| Compound | Symmetry | Method | Static dielectric constant |
|---|---|---|---|
| orthorhombic germanium disulfide (GeS2) | Fdd2 | ML-r2SCAN and r2SCAN+rVV10 | 7.2 |
| orthorhombic Bi2GeS5 | Pbca | ML-r2SCAN and r2SCAN+rVV10 | 31.4 |
| monoclinic thallium iron gallium oxide (TlFeGa4O8) | Cm | ML-r2SCAN+U and HSE06 | 18.5 |
| triclinic praseodymium oxyiodide (PrOI) | P1 | ML-DFT-r2SCAN | 10.8 |
| Na2Mg(ClO4)F | Pnma | ML-DFT-r2SCAN | 5.67 |
| tetragonal magnesium tin phosphide (MgSnP2) | P-4m2 | ML-HSEsol | 10.3 |
| orthorhombic lanthanum protactinium oxide (La3PaO7) | Cmcm | ML-r2SCAN and HSE06 | 25.5 |
| triclinic Sr3Gd2YCu2O10 | P1 | ML-r2SCAN+U and HSE06 | 18.5 |